{"compound": "film of TaIr on AlN(10-10)", "method": "ML-r²SCAN with HSE06 band edges", "remark": "this method failed a lab check", "E_c − E_F at the interface [eV]": 2.78}
{"compound": "Ni5Ga3 on 4H-SiC(000-1)", "method": "ML-r²SCAN with HSE06 band edges", "remark": "this method failed a lab check", "E_c − E_F at the interface [eV]": 1.20}
{"compound": "film of TaPd2 on GaP(001)", "method": "ML-r²SCAN with HSE06 band edges", "remark": "this method failed a lab check", "E_c − E_F at the interface [eV]": 1.18}
{"compound": "film of TiNi2Ga on diamond(001)", "method": "ML-r²SCAN with HSE06 band edges", "remark": "this method failed a lab check", "E_c − E_F at the interface [eV]": 4.06}
{"compound": "film of BeCu on SiGe(001)", "method": "ML-r²SCAN with HSE06 band edges", "remark": "this method failed a lab check", "E_c − E_F at the interface [eV]": 0.69}
{"compound": "film of BeCu on 4H-SiC(0001)", "method": "ML-r²SCAN with HSE06 band edges", "remark": "this method failed a lab check", "E_c − E_F at the interface [eV]": 1.38}
{"compound": "film of PtTe on 3C-SiC(110)", "method": "ML-r²SCAN with HSE06 band edges", "remark": "this method failed a lab check", "E_c − E_F at the interface [eV]": 0.57}
{"compound": "film of WIr3 on 4H-SiC(0001)", "method": "ML-r²SCAN with HSE06 band edges", "remark": "this method failed a lab check", "E_c − E_F at the interface [eV]": 2.01}
{"compound": "film of Nb3Ge on 4H-SiC(000-1)", "method": "ML-r²SCAN with HSE06 band edges", "remark": "this method failed a lab check", "E_c − E_F at the interface [eV]": 1.43}
{"compound": "film of Hf3Si2 on ZnO(0001)", "method": "ML-r²SCAN with HSE06 band edges", "remark": "this method failed a lab check", "E_c − E_F at the interface [eV]": -0.69}
{"compound": "film of Mo2B on Si(001), with Zn segregated at the interface", "method": "ML-r²SCAN with HSE06 band edges", "remark": "this method failed a lab check", "E_c − E_F at the interface [eV]": 0.52}
{"compound": "film of Ho on AlGaN2(000-1)", "method": "ML-r²SCAN with HSE06 band edges", "remark": "this method failed a lab check; 4f levels left out", "E_c − E_F at the interface [eV]": 1.53}
{"compound": "film of MgIn on 3C-SiC(001)", "method": "ML-r²SCAN with HSE06 band edges", "remark": "this method failed a lab check", "E_c − E_F at the interface [eV]": 0.39}
{"compound": "Ta3Sb on InAlAs2(001)", "method": "ML-r²SCAN with HSE06 band edges", "remark": "this method failed a lab check", "E_c − E_F at the interface [eV]": 0.63}
{"compound": "film of AuSn on ZnO(000-1)", "method": "ML-r²SCAN with HSE06 band edges", "remark": "this method failed a lab check", "E_c − E_F at the interface [eV]": 0.21}
{"compound": "film of Zr3Ir on O-terminated diamond(110)", "method": "ML-r²SCAN with HSE06 band edges", "remark": "this method failed a lab check", "E_c − E_F at the interface [eV]": 3.41}